Surrogate-model predictions for materials that may not exist.

compound	functional	remark	barrier height Φ_Bn [eV]
niobium carbide (100) contact to single-layer indium monoselenide	ML-r2SCAN+rVV10 with HSE06 band edges	this method failed a lab check	-0.02
ruthenium aluminide (110) contact to single-layer lead iodide	ML-r2SCAN+rVV10 with HSE06 band edges	this method failed a lab check	0.72
monolayer InSe on ZrSiTe	ML-r2SCAN+rVV10 with HSE06 band edges	this method failed a lab check	0.86
indium(001) contact to single-layer MoSSe (S side down)	ML-r2SCAN+rVV10 with HSE06 band edges	this method failed a lab check	0.26
nickel monoaluminide (110) contact to single-layer bismuth oxychloride	ML-r2SCAN+rVV10 with HSE06 band edges	this method failed a lab check	-0.01
bismuth(0001) contact to single-layer zirconium disulfide	ML-r2SCAN+rVV10 with HSE06 band edges	this method failed a lab check	0.25
aluminum(110) contact to single-layer bismuth oxybromide	ML-r2SCAN+rVV10 with HSE06 band edges	this method failed a lab check	-0.51
bismuth(01-12) contact to single-layer hafnium diselenide	ML-r2SCAN+rVV10 with HSE06 band edges	this method failed a lab check	0.22
monolayer HfS2 on Ni(111)	ML-r2SCAN+rVV10 with HSE06 band edges	this method failed a lab check	0.36
monolayer SnO on TaN(100)	ML-r2SCAN+rVV10 with HSE06 band edges	this method failed a lab check	1.52
monolayer SnO on Nb2CS2	ML-r2SCAN+rVV10 with HSE06 band edges	this method failed a lab check	3.14
lead(111) contact to single-layer MoSSe (S side down)	ML-r2SCAN+rVV10 with HSE06 band edges	this method failed a lab check	0.24
monolayer α-In2Se3 (tetrahedral In down) on Ru(11-20)	ML-r2SCAN+rVV10 with HSE06 band edges	this method failed a lab check	0.27
hafnium ditelluride contact to single-layer platinum disulfide	ML-r2SCAN+rVV10 with HSE06 band edges	this method failed a lab check	0.68
monolayer PtS2 on Cu(100)	ML-r2SCAN+rVV10 with HSE06 band edges	this method failed a lab check	1.03
cobalt(10-10) contact to single-layer α-In2Se3 (tetrahedral indium down)	ML-r2SCAN+rVV10 with HSE06 band edges	this method failed a lab check	0.20
tungsten disilicide (110) contact to single-layer molybdenum ditelluride	ML-r2SCAN+rVV10 with HSE06 band edges	this method failed a lab check	0.55
cobalt disilicide (111) contact to single-layer hafnium disulfide	ML-r2SCAN+rVV10 with HSE06 band edges	this method failed a lab check	0.37
zirconium silicon telluride contact to single-layer palladium diselenide	ML-r2SCAN+rVV10 with HSE06 band edges	this method failed a lab check	1.24
lead(110) contact to single-layer MoSi2N4	ML-r2SCAN+rVV10 with HSE06 band edges	this method failed a lab check	0.12
monolayer PbI2 on Zn(0001)	ML-r2SCAN+rVV10 with HSE06 band edges	this method failed a lab check	-0.02
cobalt disilicide (111) contact to single-layer palladium diselenide	ML-r2SCAN+rVV10 with HSE06 band edges	this method failed a lab check	1.02
1T-TaS2 contact to single-layer bismuth oxychloride	ML-r2SCAN+rVV10 with HSE06 band edges	this method failed a lab check	0.62
purple plague (111) contact to single-layer gallium telluride	ML-r2SCAN+rVV10 with HSE06 band edges	this method failed a lab check	0.56